Predictions of a model fitted to DFT for known or invented materials (not calculations).

Calculations on NpMg<sub>3</sub>Br<sub>8</sub> (R-3m) with ML-r²SCAN+U+rVV10 shifted to the HSE06 gap yield a birefringence at 589 nm of 0.161.
Calculations on C14H12F3CsO4 (P-1) with ML-r²SCAN+rVV10 shifted to the HSE06 gap yield a birefringence at 589 nm of 0.213.
Calculations on C<sub>12</sub>H<sub>15</sub>ClN<sub>4</sub>O<sub>7</sub> (P-1) with ML-r²SCAN+rVV10 shifted to the HSE06 gap yield a birefringence at 589 nm of 0.54.
Calculations on Rb3Na2TlF6 (C2/m) with ML-r²SCAN+rVV10 shifted to the HSE06 gap yield a birefringence at 589 nm of 0.0158.